Rough figures, taken from calculations and perturbed at random.

The approximate HSE migration energy (E_m) for three-dimensional transport for Ge_i diffusion in GaAs (doubly positive) is 1.29 eV.
If approximate r2SCAN+rVV10 with HSE06 band edges is used for the TeO2/SnS2 vdW heterojunction (remark: this method failed a lab check: barrier for holes), the resulting valence band discontinuity ΔE_v (positive if higher in SnS2) is -1.06 eV.
Using approximate r2SCAN+rVV10 with HSE06 band edges, we find that the conduction band discontinuity ΔE_c (positive if higher in HfS2) for the HfS2/ZrS3 vdW heterojunction is about -0.11 eV.
For the upper bound on the 3D migration barrier for O_i diffusion in ordered zinc blende In0.5Ga0.5As (net charge 0), the approximate r²SCAN value is 2.1 eV.
In this work, the upper bound on the 3D migration barrier for interstitial vanadium diffusion in θ-Al2O3 (doubly positive, unpaired electrons: 3) (remark: r2SCAN's barrier changed by +0.36 eV from the smaller supercell to the larger, so it may not be converged in the cell's size; By the program's test, r2SCAN's top is a crossing of two electronic states, and not a smooth saddle) at the approximate r²SCAN level is 1.70 eV.
For reference, the approximate HSE pair binding energy (energy cost of separating the pair) for Al_Hf (q = -1) + V_O (q = +2) ⇌ (Al_Hf-V_O) (q = +1) for an aluminum–vacancy defect pair (Al_Hf–V_O) in HfO2 (Pca2_1) is about 1.1 eV.
In approximate r²SCAN, the E(impurity at interface) − E(impurity in bulk Ge) associated with S_Ge or S_Si at the Si0.5Ge0.5/Ge(001) heterointerface (0.78×10¹⁴ per cm²) (remark: the alloy is an ordered stand-in) is about -0.2 eV.
Approximate r²SCAN | Be in place of Al or Ga at the interface of AlN on GaN(0001) (2.85×10¹⁴ per cm²) | relative energy for Ga-site substitution in the 5th GaN atomic layer (main interface site taken as zero) | 0.1 eV
The approximate r²SCAN number for the metastable (3-/2-) CTL above the VBM of a magnesium–tin defect pair (Mg_Hf–Sn_Hf) in m-HfO2 is 3.8 eV.
We report the approximate HSE migration energy (E_m) for three-dimensional transport for silicon-vacancy-assisted migration of silicon-site tin in Si (singly negative, unpaired electrons: 1) as 1.5 eV.
Using approximate r²SCAN, we find that the highest saddle-point energy for solute jumps for silicon-vacancy-assisted migration of silicon-site nitrogen in 3C-SiC (singly positive, unpaired electrons: 2) (remark: In r2SCAN a form with the empty site further from the guest, or the host further rearranged, lies up to 0.4 eV below the lowest compact form; In r2SCAN the search met a form with two or more host atoms on other elements' sites, 6.0 eV under the path's top; The r2SCAN search in 128 sites also met a path whose top is at only about 4.5 eV) is 5.24 eV.
Property: E(impurity at interface) − E(impurity in bulk Si); system: carbon occupying the silicon site at the interface of GaP grown on (001)-oriented silicon (1.69×10¹⁴ per cm²); approximate HSE value: about -0.31 eV.
With approximate HSE06 + SOC, the change in electron barrier height (ΔΦ_B,n) for the B impurity with 2 titanium and 4 silicon neighbours in a cavity of the amorphous Ti0.50Si0.50 overlayer contacting the Si substrate (site 1 of wide sample 8) is -0.09 eV.
With the approximate r²SCAN functional, the (2-/0) CTL above the VBM for a lanthanum–lanthanum defect pair (La_Zr–La_Zr) in monoclinic ZrO2 (P2_1/c) (remark: the host may rearrange around La_Zr–La_Zr(0)) works out to 0.33 eV.
